Predictions of a model fitted to DFT for known or invented materials.

According to ML-r²SCAN, a W2Tc4Nb2Ti24Sr(100) slab (Fmmm, no. 69) has a vacuum work function of 3.67 eV.
According to ML-r²SCAN, a Fe3SiAs(110) slab (Pm-3m, no. 221) has a vacuum work function of 4.40 eV.